Learned estimates of DFT results for real and hypothetical materials (not calculations):

- orthorhombic Mg3PdF [Cmcm, orthorhombic]: ML-DFT (r2SCAN) elastic modulus c33 124 GPa
- tetragonal AlSnSe2 [I4/mcm, tetragonal]: ML-r²SCAN+rVV10 elastic modulus c33 99 GPa
- monoclinic Ca6As12Rh14W3O3 [Pm, monoclinic]: ML-DFT (r2SCAN) elastic modulus c33 219 GPa
- tetragonal Fe8Ta [I4/mmm, tetragonal]: ML-DFT (r2SCAN) elastic modulus c33 251 GPa
- trigonal Ca6Hf10NbV3O2 [P-3m1, trigonal]: ML-DFT (r2SCAN) elastic modulus c33 113 GPa
- hexagonal rubidium peroxide [P-62m, hexagonal]: ML-r²SCAN+rVV10 and r²SCAN elastic modulus c33 46 GPa
- tetragonal LiNbS3 [P4_2/mmc, tetragonal]: ML-DFT (r2SCAN) elastic modulus c33 119 GPa
- orthorhombic Pd3PtAg4 [Immm, orthorhombic]: ML-DFT (r2SCAN) elastic modulus c33 198 GPa
- orthorhombic TaBiCo [Aem2, orthorhombic]: ML-DFT (r2SCAN) elastic modulus c33 99 GPa
- monoclinic Sc2SbS7 [C2, monoclinic]: ML-r²SCAN+rVV10 elastic modulus c33 52 GPa
- Ti3Ni4P4 [Immm]: ML-DFT (r2SCAN) elastic modulus c33 331 GPa
- monoclinic Tl2CdGeTe3Se [Cm, monoclinic]: ML-r²SCAN+rVV10 elastic modulus c33 40 GPa
- Pt3TiTe8 [R3m]: ML-r²SCAN+rVV10 elastic modulus c33 39 GPa
- tetragonal Ti8Fe2Cu3As11 [P-4m2, tetragonal]: ML-DFT (r2SCAN) elastic modulus c33 198 GPa
- tetragonal CaCo2Si2 [I4/mmm, tetragonal]: ML-DFT (r2SCAN) elastic modulus c33 178 GPa
- monoclinic C12H10N2CoO4 [C2/c, monoclinic]: ML-r²SCAN+rVV10 elastic modulus c33 40 GPa
- Sr2HgAs2 [R-3m]: ML-r²SCAN+rVV10 elastic modulus c33 94 GPa
- monoclinic GeIr2O5 [Pm, monoclinic]: ML-DFT (r2SCAN) elastic modulus c33 282 GPa
- hexagonal BaPtBi [P6_3/mmc, hexagonal]: ML-r²SCAN+rVV10 elastic modulus c33 66 GPa
- hexagonal Y12Al19Ge5B2 [P6_3/m, hexagonal]: ML-DFT (r2SCAN) elastic modulus c33 161 GPa
- tetragonal Cu3In3SiSe8 [P-4, tetragonal]: ML-r²SCAN+rVV10 elastic modulus c33 69 GPa
- tetragonal Y4Pt5Zn [P4/mmm, tetragonal]: ML-DFT (r2SCAN) elastic modulus c33 184 GPa
- trigonal CeMg4Ti3F24 [P3_1, trigonal]: ML-DFT (r2SCAN) elastic modulus c33 91 GPa
- Ti2Sb3S [P4mm]: ML-DFT (r2SCAN) elastic modulus c33 150 GPa